Estimates, from a fitted model

For each compound: ML-estimated band gap [eV]; ML-estimated formation enthalpy [eV/at.]; ML-estimated bulk modulus [GPa]; ML-estimated melting point [K]; ML-estimated Debye temperature Θ_D [K]
Li₂Hf₃MgS₈, 2.32 -1.7 66 1600 280
Ca₀.₃Ba₀.₇O, 4.54 -3.0 82 2100 330
AgCdAsS₂.₉₅O₀.₀₅, 2.13 -0.36 37.0 860 200
Cr₀.₈Cu₀.₅₅Ge₀.₂Se₂, 0.59 -0.57 75 1200 240
Ba₁.₇Pb₀.₃InTaO₆, 3.64 -2.9 148 2100 390
Sr₁.₉₈Ca₀.₀₂TaN₃, 2.62 -1.3 78 1800 310
Rb2SnI3Cl3, 1.91 -1.3 11.7 690 120
Sm4S3O4, 2.61 -3.2 101 1900 320
Cs₂NaGd₀.₉₅La₀.₀₅Br₆, 4.77 -2.2 17.4 1000 140
Si(Tm₃O₅)₄, 5.96 -3.9 157 2400 410
LaSc₃Ga₀.₀₈B₃.₉₂O₁₂ (No. 15), 6.19 -3.4 151 1800 560
GaFe₀.₇Co₀.₃O₃, 2.03 -1.9 198 1600 560
Er₂Ag₂GeS₆, 2.40 -1.2 65 1400 250
BSeCl, 3.15 -0.56 10.6 470 160
ErLiTe₂, 1.86 -1.4 35.0 1600 200
BiCuOS0.22Se0.78, 0.83 -0.74 83 1200 250
NaAs(HfS₃)₂, 2.07 -1.3 36.4 1200 240
FeCuBr₂O (No. 63), 1.59 -0.9 28.0 850 190
Zn5In2Te8, 1.72 -0.52 37.3 1200 200
Cs₂RbNbS₄, 3.20 -1.4 16.7 1100 150
Cu₀.₈Ag₁.₂ZnGeSe₄, 1.40 -0.41 57 1100 220
Nd₂TiHf₃O₁₁, 3.60 -3.7 159 2200 440
NaTi₂GdO₆, 3.39 -3.3 170 1900 560
CsAl₅Cd₄Te₁₂, 2.24 -0.63 24.4 1100 160